Compound, Functional, Remark, Energy of formation [eV atom⁻¹]
amorphous Sb17Ge9Se74, ML-r2SCAN+D3, a learned potential made the glass, -0.09
amorphous Hf52Si48 oxynitride with 17% N, ML-DFT (r2SCAN), a learned potential made the glass, -2.70
amorphous Sb61Al39 oxide, ML-DFT (r2SCAN), a learned potential made the glass, -2.25
"amorphous Al2O3-Y2O3-SiO2 (31 mol% Al2O3 and 24 mol% Y2O3, balance SiO2)", ML-DFT (r2SCAN), a learned potential made the glass, -3.29
amorphous Se40Si39Te11Ga10, ML-r2SCAN+D3, a learned potential made the glass, -0.26
amorphous Te54Ga31Si15, ML-r2SCAN+D3, a learned potential made the glass, -0.20
amorphous Se43S26Ga17As14, ML-r2SCAN+D3, a learned potential made the glass, -0.24
amorphous Ge31S31Se31Ga7, ML-r2SCAN+D3, a learned potential made the glass, -0.28